{"compound": "Ca3ScTa3N8", "space_group": "R-3m", "method": "ML-r²SCAN shifted to the HSE06 gap", "direct absorption edge (α = 1 μm⁻¹) [eV]": 1.66}
{"compound": "triclinic KSc5Bi3P3Se20", "space_group": "P-1", "method": "ML-r²SCAN+rVV10 shifted to the HSE06 gap", "direct absorption edge (α = 1 μm⁻¹) [eV]": 2.17}
{"compound": "tetragonal BaCaH4", "space_group": "P4/nmm", "method": "ML-r²SCAN shifted to the HSE06 gap", "direct absorption edge (α = 1 μm⁻¹) [eV]": 3.35}
{"compound": "trigonal CaZrUO6", "space_group": "P-31c", "method": "ML-r²SCAN shifted to the HSE06 gap", "direct absorption edge (α = 1 μm⁻¹) [eV]": 4.28}
{"compound": "triclinic C18H12InN6O4", "space_group": "P-1", "method": "ML-r²SCAN+rVV10 shifted to the HSE06 gap", "direct absorption edge (α = 1 μm⁻¹) [eV]": 3.07}
{"compound": "monoclinic LiUNbO6", "space_group": "P21/c", "method": "ML-r²SCAN shifted to the HSE06 gap", "direct absorption edge (α = 1 μm⁻¹) [eV]": 4.08}
{"compound": "orthorhombic Pr6N3S4Cl", "space_group": "Pnma", "method": "ML-r²SCAN shifted to the HSE06 gap", "direct absorption edge (α = 1 μm⁻¹) [eV]": 2.36}
{"compound": "rhombohedral K4BeSb2", "space_group": "R-3m", "method": "ML-r²SCAN+rVV10 shifted to the HSE06 gap", "direct absorption edge (α = 1 μm⁻¹) [eV]": 2.27}
{"compound": "orthorhombic Ag2WSnS4", "space_group": "Pmn21", "method": "ML-r²SCAN shifted to the HSE06 gap", "direct absorption edge (α = 1 μm⁻¹) [eV]": 1.72}
{"compound": "Ni2PbF8", "space_group": "C2/m", "method": "ML-r²SCAN+U shifted to the HSE06 gap", "direct absorption edge (α = 1 μm⁻¹) [eV]": 3.82}
{"compound": "orthorhombic SrPbGa4O8", "space_group": "Cccm", "method": "ML-r²SCAN shifted to the HSE06 gap", "direct absorption edge (α = 1 μm⁻¹) [eV]": 4.66}
{"compound": "HfW2O8", "space_group": "P213", "method": "ML-r²SCAN shifted to the HSE06 gap", "direct absorption edge (α = 1 μm⁻¹) [eV]": 5.58}
{"compound": "rhombohedral LuLaN2", "space_group": "R-3m", "method": "ML-r²SCAN shifted to the HSE06 gap", "direct absorption edge (α = 1 μm⁻¹) [eV]": 1.07}
{"compound": "CsTlNpF6", "space_group": "P312", "method": "ML-r²SCAN shifted to the HSE06 gap", "direct absorption edge (α = 1 μm⁻¹) [eV]": 6.15}
{"compound": "orthorhombic Fr4Rb6Po3Te2Br20", "space_group": "Cmce", "method": "ML-r²SCAN shifted to the HSE06 gap", "direct absorption edge (α = 1 μm⁻¹) [eV]": 2.35}
{"compound": "monoclinic Na3Fe(CN)6", "space_group": "P21/c", "method": "ML-r²SCAN shifted to the HSE06 gap", "direct absorption edge (α = 1 μm⁻¹) [eV]": 3.36}